At the ML-DFT-r2SCAN level, Nb and Ru on each other's sites in NbVRu in P4/nmm (charge: 0) shows a close anti-site pair energy of 0.8 eV.
At the ML-r²SCAN+rVV10 level, SnW2Ta3 in #129 shows a formation energy of 0.0 eV/atom.
At the ML-r²SCAN+rVV10 level, Ca (111) on V-ended SrVO3 (001) (remark: this method failed a lab check) shows a work of interfacial separation per unit area of 3.0 J m⁻².
According to ML-DFT-r2SCAN, Cu2Sr in #227 has a bare plasma frequency ωpl of 4.6 eV.
At the ML-r²SCAN+rVV10 level, the (10-12) face of K2TeS3 in #147 shows a γ_surf of 0.3 J m⁻².
According to ML-r²SCAN+rVV10, amorphous Nb0.44Ti0.41Si0.15O2.22 (remark: a learned potential made the glass) has a density ρ of 3.9 g/cm^3.
At the ML-DFT-r2SCAN level, an isolated V impurity in Ru in #194 shows an enthalpy of solution from the pure element of -0.7 eV.
According to ML-r²SCAN+rVV10, the (13-2) surface of Hg2PBrCl in C2/m (from the bulk band edges) has an ionization potential of 6.3 eV.
According to ML-r²SCAN+rVV10, amorphous W0.54Pb0.46O2.08 (remark: a learned potential made the glass) has an E-modulus of 34 GPa.
At the ML-r²SCAN+U level, a V_Pu× center in Np3Pu3K5Cs5O24 in #166 (plutonium chemical potential at its upper limit) shows a formation energy E_f of 13.1 eV.
At the ML-DFT-r2SCAN level, Zn2MgB6O12 in #4 shows an ε(0) of 8.
At the ML-r²SCAN+rVV10 level, Y4GeBi2S10 in #11 shows a κL (avg., isotopically pure, 300 K, r2SCAN-BTE) of 1.3 W m-1 K-1.